Estimated by a model fitted to DFT

ML-r²SCAN gives vanadium interstitial migration in 3C-SiC in F-43m (charge state +2) a migration barrier of 2.71 eV.